# A fitted model's guesses for materials that may not exist (not simulated directly)

## HfTaCu2P2N7 (P2)
ML-r²SCAN results
electron band mass: 0.94 m_e

## potassium bismuth tin chloride (KBiSnCl6) (Pm-3n)
ML-r2SCAN+rVV10 results
electron band mass: 0.69 m_e

## MgBeSi2N4 (C2/c)
ML-r2SCAN+rVV10 results
electron band mass: 0.47 m_e

## zirconium rhodium bismuth antimonide (Zr2Rh2BiSb) (Pm)
ML-r²SCAN results
electron band mass: 0.99 m_e

## KSnBr3 (Pm-3m)
ML-r2SCAN+rVV10 results
electron band mass: 0.229 m_e

## Ac2H19C15O6F (P21/c)
ML-r2SCAN+rVV10 results
electron band mass: 5.6 m_e

## magnesium manganese vanadium oxide (MgMn2V2O8) (Imm2)
ML-r²SCAN results
electron band mass: 7.2 m_e

## Pb2Cr2F10·H2O (Cmce)
ML-r2SCAN+U results
electron band mass: 4.1 m_e